Machine-learning estimates, not calculations

## bixbyite In2O3 (Ia-3), O on In's site next to interstitial F
surrogate hybrid DFT (HSE06) results
E_b (O_{In}^{•} + F_{i}^{×} ⇌ (O_{In}–F_{i})^{•}, > 0 is attractive): 1.46 eV

## monoclinic HfO2 (P21/c, #14), nearest-neighbor Lu_{Hf}–C_{i} pair
ML-predicted hybrid DFT (HSE06) results
remark: shallow levels aren't counted
(+3/0) CTL below the CBM: 2.62 eV

## rhombohedral LaAlO3 (R-3c, #167), nearest-neighbor Ag_{La}–Si_{Al} pair
ML-predicted hybrid DFT (HSE06) results
E_b (Ag_{La}′′ + Si_{Al}^{•} ⇌ (Ag_{La}–Si_{Al})′, > 0 is attractive): 0.45 eV

## alpha-Ge, nearest-neighbor Al_{Ge}–Mn_{i} pair
ML-estimated hybrid DFT (HSE06) results
remark: shallow levels aren't counted
(+1/0) CTL above the VBM: 0.53 eV

## tetragonal ZrO2, Zn–vacancy pair moving on the Zr sublattice, 6- charge state
ML-estimated DFT (r2SCAN) results
migration barrier: 2.54 eV

## rutile SnO2, nearest-neighbor S_{O}–Sc_{Sn} pair
ML-estimated hybrid DFT (HSE06) results
E_b (neutral defects, > 0 is attractive): 1.02 eV

## β-Ga2O3 (C2/m), Cu on Ga's site next to Se on O's site
estimated hybrid DFT (HSE06) results
E_b (Cu_{Ga}^{×} + Se_{O}^{×} ⇌ (Cu_{Ga}–Se_{O})^{×}, > 0 is attractive): 1.49 eV

## α-SnO (P4/nmm), Cu on Sn's site next to interstitial C
estimated hybrid DFT (HSE06) results
E_b (neutral defects, > 0 is attractive): 1.57 eV